Surrogate-model predictions

Ta2C(01-11) (P-3m1)/CuInO2(01-12) (R-3m) interface | estimated r2SCAN+rVV10 (remark: this method failed a lab check: work of separation) | work per unit area to separate the interface into two free surfaces: 2.38 J m-2
LaMg(100) (Pm-3m)/Pt(100) (Fm-3m) interface | estimated r2SCAN+rVV10 | work per unit area to separate the interface into two free surfaces: 4.78 J m-2
P63/mmc Cd(10-11) on F-43m AlAs(110) | estimated r2SCAN+rVV10 (remark: this method failed a lab check: work of separation) | work per unit area to separate the interface into two free surfaces: 0.79 J m-2
Pm-3m YPt3(100) on Fddd TiSi2(001) | estimated r2SCAN+rVV10 | work per unit area to separate the interface into two free surfaces: 4.64 J m-2
Al(001) on HfN(001) | estimated r2SCAN+rVV10 (remark: this method has passed no lab check, and failed one on pairs that react) | reversible work per unit area to separate the interface into two free surfaces: 2.13 J m-2
Tc(10-11) (P6_3/mmc)/AgAlTe2(103) (I-42d) interface | estimated r2SCAN+rVV10 (remark: this method failed a lab check: work of separation) | work per unit area to separate the interface into two free surfaces: 2.39 J m-2
YH2(110) (Fm-3m)/MgF2(110) (P4_2/mnm) interface | estimated r2SCAN+rVV10 (remark: this method failed a lab check: work of separation) | work per unit area to separate the interface into two free surfaces: 0.96 J m-2
Zn2SnO4(001) (Imma) [spinel (100)]/CuScS2(11-20) (P3m1) interface | estimated r2SCAN+rVV10 | work per unit area to separate the interface into two free surfaces: 1.49 J m-2
BaNbO3(111) (Pm-3m)/Li2Se(111) (Fm-3m) interface | estimated r2SCAN+rVV10 (remark: this method failed a lab check: work of separation) | work per unit area to separate the interface into two free surfaces: 1.03 J m-2
Fddd TiSi2(001) on I41/amd Mg2NF(100) | estimated r2SCAN+rVV10 (remark: this method failed a lab check: work of separation) | work per unit area to separate the interface into two free surfaces: 1.54 J m-2
Fm-3m PbS(100) on F-43m GaN(110) | estimated r2SCAN+rVV10 | work per unit area to separate the interface into two free surfaces: 0.8 J m-2
HoS(100) (Fm-3m)/YB12(100) (Fm-3m) interface | estimated r2SCAN+rVV10 | work per unit area to separate the interface into two free surfaces: 2.24 J m-2
Ti3Al(0001) (P6_3/mmc)/NaBr(100) (Fm-3m) interface | estimated r2SCAN+rVV10 (remark: this method failed a lab check: work of separation) | work per unit area to separate the interface into two free surfaces: 0.58 J m-2
Fm-3m Pt(110) on Fm-3m ScS(100) | estimated r2SCAN+rVV10 | work per unit area to separate the interface into two free surfaces: 3.21 J m-2
Ga(111) (Cmce)/CoSi2(110) (Fm-3m) interface | estimated r2SCAN+rVV10 | work per unit area to separate the interface into two free surfaces: 2.28 J m-2
TiGa3(112) (I4/mmm)/Ca2Ta2O7(100) (Fd-3m) interface | estimated r2SCAN+rVV10 (remark: this method failed a lab check: work of separation) | work per unit area to separate the interface into two free surfaces: 1.18 J m-2